Estimated by a model fitted to DFT

According to ML-estimated DFT (r2SCAN), migration of the P(Ta)–V(Ta) pair in rock-salt tantalum carbide has a migration barrier of 4.61 eV.
According to estimated hybrid DFT (HSE06), a K-on-Si substitution paired with a H interstitial defect in β-silicon nitride has a binding energy of the complex (Fermi energy at the valence band edge, energy released on pairing) of 0.7 eV.
According to ML-hybrid DFT (HSE06), an Al-on-Hf substitution paired with a Hf-site vacancy in hafnia [Pca21, No. 29] has a binding energy of the complex (Fermi energy at the conduction band edge, energy released on pairing) of -0.02 eV.
According to surrogate hybrid DFT (HSE06), an Al-on-Mo substitution paired with a B-on-Mo substitution in 2H-molybdenum disulphide has a binding energy of the complex ((Al(Mo)-B(Mo))^-3 from Al(Mo)^-2 + B(Mo)^-1, energy released on pairing) of -0.04 eV.
At the surrogate hybrid DFT (HSE06) level, an O-on-Sb substitution paired with a Sr-on-Ga substitution in zinc-blende gallium antimonide [F-43m, No. 216] (remark: shallow levels aren't counted) shows a (0/−1) CTL above the VBM of 0.62 eV.
According to ML-estimated hybrid DFT (HSE06), Ba diffusing interstitially in rhombohedral yttrium oxyfluoride (charge state +2) has a migration barrier of 1.78 eV.
According to estimated hybrid DFT (HSE06), a Cu-on-Ga substitution paired with a F-on-N substitution in wurtzite gallium nitride (remark: shallow levels aren't counted) has a (+1/0) CTL above the VBM of 0.72 eV.
According to ML-predicted hybrid DFT (HSE06), N on a lattice site paired with vanadium on a lattice site in diamond-cubic germanium [Fd-3m, No. 227] (remark: shallow levels aren't counted) has a (0/−1) CTL below the CBM of 0.01 eV.